Predictions of a model fitted to DFT

Task: estimate the ML-GW (G₀W₀@r²SCAN) result for CuCoSnS4 (space group No. 74).
Answer: estimated band gap 0.90 eV